Q: What does ML-DFT-r2SCAN give for Sr2ZnHf2Si in Fmmm?
A: The interband imaginary permittivity ε″ at 0.5 eV is 34.9.

Task: estimate the ML-DFT-r2SCAN result for Mg5Ir4Ag in P4/mmm.
Answer: interband imaginary permittivity ε″ at 0.5 eV 70

Task: estimate the ML-DFT-r2SCAN result for TiPdSi in Pnma.
Answer: interband imaginary permittivity ε″ at 0.5 eV 37.5

Task: estimate the ML-DFT-r2SCAN result for HfNiAs2 in I4mm.
Answer: interband imaginary permittivity ε″ at 0.5 eV 53

Q: What does ML-DFT-r2SCAN give for TaRe3Pt25W14 in Fmm2?
A: The interband imaginary permittivity ε″ at 0.5 eV is 95.

Q: What does ML-DFT-r2SCAN give for Sr2NiGa3 in Cm?
A: The interband imaginary permittivity ε″ at 0.5 eV is 52.

Q: What does ML-DFT-r2SCAN give for Zr2Al5Si in Pbam?
A: The interband imaginary permittivity ε″ at 0.5 eV is 91.

Q: What does ML-DFT-r2SCAN give for Gd6B3Cl5 in C2/m?
A: The interband imaginary permittivity ε″ at 0.5 eV is 10.3.

Task: estimate the ML-DFT-r2SCAN result for Ir2ScGa in I4/mmm.
Answer: interband imaginary permittivity ε″ at 0.5 eV 25.6

Task: estimate the ML-DFT-r2SCAN result for V2Ru5Si in Pbam.
Answer: interband imaginary permittivity ε″ at 0.5 eV 56

Q: What does ML-DFT-r2SCAN give for Ca3Mg2In3Ni10C3 in P3m1?
A: The interband imaginary permittivity ε″ at 0.5 eV is 66.

Task: estimate the ML-DFT-r2SCAN result for In3CuAl3Si2 in P-62m.
Answer: interband imaginary permittivity ε″ at 0.5 eV 117